1. Fm-3m BaF2(110) on P63mc ZnO(11-20): ML-r2SCAN+rVV10 with HSE06 band edges barrier height for holes going from BaF₂ to ZnO -2.85 eV
2. tetragonal NaMgAs(001)/cubic ZrN(100): ML-r2SCAN+rVV10 (remark: this method failed a lab check) ideal work of separation (W_sep) 0.68 J m-2